Estimates for ideal, clean interfaces

1. MoSi2(101) (I4/mmm) with a FeRh(100) (Pm-3m) overlayer: ML-estimated r²SCAN+rVV10 work of interfacial separation 4 J m-2
2. YMg(110) (Pm-3m) with a TiSi2(010) (Fddd) overlayer: ML-estimated r²SCAN+rVV10 work of interfacial separation 2.5 J m-2